Values estimated by a neural network for materials that may not exist.

Compound & Space group & System & Theory & Tunnelling percent of conductivity \\
\hline
Sr₃Nb₄Bi₆As₂O₂₇ & C2/c, #15 & temperature: 300 K & ML-r²SCAN & 45.2 \\
Cr(TeO4)F & C2/c & at 300 K & ML-r2SCAN+U & 3.2 \\
Sr2Sm4PdPtO10 & R-3 & at 300 K & ML-r²SCAN & 16.2 \\
Sr2Mg2As2O & C2/m & at 300 K & ML-r²SCAN & 5.0 \\
Dy2CdO4 & Fd-3m & at 300 K & ML-r2SCAN+rVV10 & 3.1 \\
MgAu₂O₄ & I4₁/amd, #141 & temperature: 300 K & ML-r²SCAN & 2.2 \\
BaSeO₃ & Pnma, #62 & temperature: 300 K & ML-r2SCAN+rVV10 & 9.2 \\
Ba₂ZnSbAsN₁₀ & C2/c, #15 & temperature: 300 K & ML-r2SCAN+rVV10 & 15.7 \\
langasite-type Sr₃Al₃NbSi₂O₁₄ & - & temperature: 300 K & ML-r²SCAN & 20.2 \\
ZrSnSi₂Se₆ & C2, #5 & temperature: 300 K & ML-r2SCAN+rVV10 & 12.7 \\
Cs₄As₄IBr₃F₁₂ & Pnma, #62 & temperature: 300 K & ML-r²SCAN & 42.4 \\
CaSnGeO₅ & C2/c, #15 & temperature: 300 K & ML-r²SCAN & 20.9 \\
ZnSbO₄ & P2/c, #13 & temperature: 300 K & ML-r²SCAN & 5.6 \\
Lu₃Ti₂SO₇ & C2/m, #12 & temperature: 300 K & ML-r²SCAN & 6.7 \\
NaNbO₃ & P2₁, #4 & temperature: 300 K & ML-r²SCAN & 34.0 \\
Na₈HfSb₄ & Fd3̄m, #227 & temperature: 300 K & ML-r2SCAN+rVV10 & 18.4 \\
CoMoTeO6 & P21212 & at 300 K & ML-r2SCAN+U & 15.1 \\
SrPbTi₂S₆ & P2₁/m, #11 & temperature: 300 K & ML-r2SCAN+rVV10 & 25.5 \\
AuInS2 & I-42m & at 300 K & ML-r2SCAN+rVV10 & 2.1 \\
Ru2HfGe & Fm-3m & at 300 K & ML-r²SCAN & 0.6 \\
MgSc₉Sb₃PbS₂₀ & Pc, #7 & temperature: 300 K & ML-r²SCAN & 30.1 \\
Rb₂SnO₃ & Pnma, #62 & temperature: 300 K & ML-r²SCAN & 25.4 \\
LuGeF7 & P21 & at 300 K & ML-r²SCAN & 20.8 \\
Sr3(BO3)As & C2 & at 300 K & ML-r²SCAN & 8.2 \\